Machine-learning estimates, not calculations

ML-estimated hybrid DFT (HSE06) gives Se on O's site next to Y on Si's site in alpha-quartz SiO2 (P3221) (remark: shallow levels aren't counted) a (2+/+) defect level above the top of the valence band of 1.32 eV.

surrogate hybrid DFT (HSE06) gives a complex of a gallium substitutional on zirconium and a silicon substitutional on oxygen (Ga_Zr–Si_O) in m-ZrO2 (remark: shallow levels aren't counted) a (-/2-) defect level above the top of the valence band of 3.59 eV.

estimated hybrid DFT (HSE06) predicts that a complex of an arsenic substitutional on hafnium and a beryllium substitutional on hafnium (As_Hf–Be_Hf) in m-HfO2 (remark: shallow levels aren't counted) has a (+/-) defect level above the top of the valence band of 1.34 eV.

ML-hybrid DFT (HSE06) predicts that a complex of an arsenic substitutional on oxygen and a nitrogen substitutional on oxygen (As_O–N_O) in α-Al2O3 (R-3c) (remark: shallow levels aren't counted) has a (0/-) defect level above the top of the valence band of 4.1 eV.